MgNiO2 (R-3m), N on O's site / ML-HSE (remark: further charges may be stable) / transition level above valence band (+1/0): 0.74 eV
NaCl-type NdSb(100) grown on hexagonal Ru<sub>2</sub>B<sub>3</sub>(10-12) / ML-r2SCAN+rVV10 (remark: this method failed a lab check) / work of separation: 2.20 J/m²
FeCo<sub>4</sub> (310) (I4/m) / ML-RPBE / adsorption energy of H by RPBE: -0.44 eV
B23S18N23 (P-6m2) / ML-r²SCAN / predicted band gap: 1.62 eV
Nb2NSe2 (C2221), (110) surface / ML-r2SCAN+rVV10 / work function: 5.01 eV
hexagonal Hf(10-11)/trigonal BaMg<sub>2</sub>As<sub>2</sub>(0001) interface, coincidence cell 2 / ML-r2SCAN+rVV10 with HSE06 band edges (remark: this method failed a lab check) / electron barrier: 0.18 eV
BaSrPdO<sub>4</sub> (I4mm) / ML-r²SCAN / shear modulus: 59 GPa
NdTeF (111) (P4/nmm), from the bulk band edges / ML-r²SCAN (remark: 4f levels left out) / ionization potential: 4.42 eV
cubic C(110) on top of orthorhombic Bi<sub>2</sub>O<sub>2</sub>S(110) / ML-r2SCAN+rVV10 with HSE06 band edges / valence offset (film less substrate): -0.52 eV
Sb<sub>12</sub>VO<sub>20</sub> (I23) / ML-r2SCAN+U / hole mass: 8.4 m_e
Dy<sub>0.8</sub>Hf<sub>0.2</sub>O<sub>1.6</sub>/SiGe<sub>3</sub> interface / ML-r2SCAN with hybrid band edges (remark: a learned potential made the glass; this method failed a lab check; 4f levels left out) / electron barrier: 2.28 eV
amorphous zinc silicon indium tin oxide (Si/(Zn+Si+In+Sn) = 0.13, In/(Zn+Si+In+Sn) = 0.07, Sn/(Zn+Si+In+Sn) = 0.06) / ML-r2SCAN+rVV10 (remark: a learned potential made the glass) / Young's modulus: 94 GPa
Ga<sub>2</sub>SiO<sub>5</sub> (111) (Fmmm), from the bulk band edges / ML-r²SCAN / ionization potential: 7.76 eV
B2 YAg(110) grown on orthorhombic ThS<sub>2</sub>(001) / ML-r2SCAN+rVV10 (remark: this method failed a lab check) / work of separation: 1.78 J/m²
La<sub>0.5</sub>Y<sub>0.5</sub>ScO<sub>3</sub>/Sr<sub>0.5</sub>Pb<sub>0.5</sub>ZrO<sub>3</sub> heterojunction on a (001) KTaO<sub>3</sub> substrate / an ML model of a dielectric-dependent hybrid + spin-orbit coupling (remark: this method failed a lab check) / electron barrier from the first layer into the second: -1.42 eV
Li3P7 (P212121), O on P's site / ML-HSE (remark: further charges may be stable) / transition level above valence band (0/-1): 1.15 eV
Nb<sub>4</sub>SiB<sub>4</sub>N (R3m) / ML-r²SCAN / resistivity at 300 K: 29.3 μΩ cm
BaCr<sub>3</sub>O<sub>8</sub> (P2<sub>1</sub>/m) / ML-r2SCAN, quasi-harmonic to first order / mean linear thermal expansion at 300 K by r2SCAN: 10.0 10⁻⁶/K
Ba<sub>3</sub>Ga<sub>10</sub>TeO<sub>20</sub> (100) (C2/m), from the bulk band edges / ML-r²SCAN / ionization potential: 4.88 eV
KSbWO<sub>6</sub> (P-31c) / ML-r²SCAN / mean electron effective mass: 0.97 electron masses
CaSnSb2S6 (C2/c) / ML-r²SCAN / mean electron effective mass: 0.63 electron masses
Ca<sub>6</sub>Bi<sub>2</sub>AsP (P2<sub>1</sub>/c), Li<sub>Ca</sub> defect / ML-HSE (remark: further charges may be stable) / transition level above valence band (0/-1): 0.17 eV
YGa<sub>0.25</sub>Lu<sub>0.75</sub>O<sub>3</sub>/PbTiO<sub>3</sub> heterojunction on a (001) LaAl<sub>0.75</sub>Lu<sub>0.25</sub>O<sub>3</sub> substrate / an ML model of a dielectric-dependent hybrid + spin-orbit coupling (remark: this method failed a lab check) / electron barrier from the first layer into the second: -2.88 eV
Ni6Fe2O9 (P-31m) / ML-r2SCAN+rVV10 / hole mass: 2.36 m_e
LiNi<sub>4</sub>O<sub>8</sub> (C2/m) / ML-r2SCAN+U / shear modulus: 54 GPa
cubic SrTiO<sub>3</sub>(100) grown on AgGdTe<sub>2</sub>(100) [P-42<sub>1</sub>m] / ML-r2SCAN+rVV10 (remark: this method failed a lab check) / work of separation: 0.51 J/m²
CaPdPtSi<sub>2</sub> (116) (I-4m2) / ML-r²SCAN / surface energy: 1.17 J/m²
a-Te-Sb-Si (20 at.% Sb and 6 at.% Si, balance Te) / ML-HSE (remark: a learned potential made the glass) / predicted gap without tail states: 1.20 eV
Ag<sub>2</sub>TiSiO<sub>5</sub> (Cmc2<sub>1</sub>) / ML-HSE / predicted band gap: 2.85 eV
Na<sub>5</sub>Re<sub>5</sub>Cl<sub>12</sub>F<sub>18</sub> (P4<sub>2</sub>/mcm) / ML-r²SCAN / formation energy: -2.03 eV per atom
Sr3HfO5 (Pmc21) / ML-PBEsol+U / electronic permittivity: 3.91
MgMo2O7 (P21) / ML-r²SCAN / electronic permittivity: 2.81